{"compound": "Zn5Ge3VP9", "space_group": "P21", "method": "ML-r2SCAN", "elastic shear modulus [GPa]": 50}
{"compound": "Fe6MnAl(BO3)6", "space_group": "P-1", "method": "ML-r²SCAN+U", "elastic shear modulus [GPa]": 62}
{"compound": "YbMg₇B₁₆", "space_group": "P6/mmm, No. 191", "method": "ML-PBEsol", "elastic shear modulus [GPa]": 123}
{"compound": "Sr₁₆InAg₇Ir₈", "space_group": "R3m, No. 160", "method": "ML-r2SCAN", "elastic shear modulus [GPa]": 17.1}
{"compound": "Ti₆Nb₈N₁₁", "space_group": "C2/m, No. 12", "method": "ML-r2SCAN", "elastic shear modulus [GPa]": 152}
{"compound": "Ba₁₆Ga₈TaSb₇O₄₈", "space_group": "P3m1, No. 156", "method": "ML-r2SCAN", "elastic shear modulus [GPa]": 86}
{"compound": "ScAl₂Si", "space_group": "P4/mmm, No. 123", "method": "ML-r2SCAN", "elastic shear modulus [GPa]": 59}
{"compound": "Rb4As2Se5", "space_group": "Cm", "method": "ML-r²SCAN+rVV10", "elastic shear modulus [GPa]": 7.0}
{"compound": "Lu₂Sc₄WN₈", "space_group": "Cm, No. 8", "method": "ML-r2SCAN", "elastic shear modulus [GPa]": 116}
{"compound": "Zn₂Co₃O₈", "space_group": "P1, No. 1", "method": "ML-r²SCAN+U", "elastic shear modulus [GPa]": 60}
{"compound": "SbO₂F", "space_group": "P2₁/c, No. 14", "method": "ML-r²SCAN+rVV10", "elastic shear modulus [GPa]": 52}
{"compound": "Cr₄O₃(NO₄)₂", "space_group": "P-1, No. 2", "method": "ML-r2SCAN", "elastic shear modulus [GPa]": 30.8}
{"compound": "C₁₂H₁₅N₃O", "space_group": "P-1, No. 2", "method": "ML-r²SCAN+rVV10", "elastic shear modulus [GPa]": 5.8}
{"compound": "Hf18Ti2MnSi6", "space_group": "R-3m", "method": "ML-r2SCAN", "elastic shear modulus [GPa]": 72}
{"compound": "Ti₂Nb₂In", "space_group": "C2/m, No. 12", "method": "ML-r2SCAN", "elastic shear modulus [GPa]": 46.2}
{"compound": "ThSe₂", "space_group": "P-1, No. 2", "method": "ML-r²SCAN+rVV10", "elastic shear modulus [GPa]": 24.4}
{"compound": "NaInGe", "space_group": "P4/nmm, No. 129", "method": "ML-r2SCAN", "elastic shear modulus [GPa]": 17.5}
{"compound": "SbNi₂TlO₆", "space_group": "R3, No. 146", "method": "ML-r²SCAN+U", "elastic shear modulus [GPa]": 68}
{"compound": "F₂Ga₂Pd₅", "space_group": "Immm, No. 71", "method": "ML-r²SCAN+D4", "elastic shear modulus [GPa]": 32.7}
{"compound": "Ti₈O₂S₃", "space_group": "R-3m, No. 166", "method": "ML-r2SCAN", "elastic shear modulus [GPa]": 81}
{"compound": "PrCaGaSn", "space_group": "Amm2", "method": "ML-r2SCAN", "elastic shear modulus [GPa]": 34.1}
{"compound": "Sr₆TiO₈", "space_group": "Fm-3m, No. 225", "method": "ML-r2SCAN", "elastic shear modulus [GPa]": 58}
{"compound": "FrCs₃SnHg₃I₁₂", "space_group": "R3m, No. 160", "method": "ML-r2SCAN", "elastic shear modulus [GPa]": 4.26}
{"compound": "Mg₃Ru₂PtSn₃", "space_group": "P-62m, No. 189", "method": "ML-r2SCAN", "elastic shear modulus [GPa]": 49}